Machine-learning estimates, not calculations

| Formula | Case | Functional | Binding energy of the complex formed via I_O(+1) + Nb_Hf(-1) → I_O–Nb_Hf(0) [eV] |
|---|---|---|---|
| monoclinic HfO2 | I occupying one O site immediately neighbouring one Nb atom in place of a host Hf atom | ML-HSE06 | 1.04 |